Estimates for ideal, clean interfaces

compound, method, remark, ideal work of separation [J m-2]
orthorhombic CaAg (001)/orthorhombic AgCu2PS4 (010), surrogate r2SCAN+rVV10, this method failed a lab check: work of separation, 1.44
B2 PrHg (100)/D03 LaMg3 (110), surrogate r2SCAN+rVV10, -, 1.8
cubic La (110)/cubic Si (100), surrogate r2SCAN+rVV10, this method failed a lab check: work of separation, 3.35
half-Heusler NdPdBi (110)/orthorhombic Sb2Se3 (100), surrogate r2SCAN+rVV10, -, 0.96
orthorhombic Ni2Si (001)/orthorhombic TcP3 (100), surrogate r2SCAN+rVV10, this method failed a lab check: work of separation, 3.19
inverse perovskite Ti3InN (111)/NaCl-type PaN (100), surrogate r2SCAN+rVV10, -, 2.56
P63/mmc Ti2AlN(0001) on Im-3 IrSb3(110), surrogate r2SCAN+rVV10, this method failed a lab check: work of separation, 3.39
CsCl-type TbMg (100)/rhombohedral Sr3P2O8 (0001), surrogate r2SCAN+rVV10, this method failed a lab check: work of separation, 1.19